Estimated by a model fitted to DFT

α-quartz SiO2 (P3221), Br on O's site next to Cd on Si's site by ML-predicted HSE06 => binding energy (positive if they attract) (Br_O(+1) + Cd_Si(-1) → Br_O–Cd_Si(0)) 2.64 eV